These calculated values have been blurred a little, so none is exact

[approximate HSE06] ferroelectric orthorhombic hafnia, complex of a Zr-on-Hf substitution and a C-on-O substitution (ZrHf–CO): binding energy of the complex for Fermi energy at the conduction band edge (positive means attraction) = 0.07 eV